formula; theory; remark; separation work [J/m^2]
rhenium(0001) on a tugarinovite-type molybdenum dioxide (1̄01) substrate; ML-r²SCAN+rVV10; this method failed a lab check; 2.3
palladium(111) on a lithium niobate-type lithium tantalate (112̄0) substrate; ML-r²SCAN+rVV10; this method failed a lab check; 1.3
sodium(110) on a Ti-ended aluminium diboride-type titanium diboride (0001) substrate; ML-r²SCAN+rVV10; this method failed a lab check; 1.4
iron(110) on a Si-ended W5Si3-type pentamolybdenum trisilicide (110) substrate; ML-r²SCAN+rVV10; this method failed a lab check; 4.0